# Learned estimates of DFT results for known or invented materials (not calculations)

Sc4Al5Zn3NiPt (P-62m) by ML-DFT-r2SCAN => plasma energy 3.38 eV
VScO4 (No. 141), O self-interstitial by ML-r2SCAN with HSE06 band edges (remark: further charges may be stable) => transition level ε(+/0) measured from the VBM 1.16 eV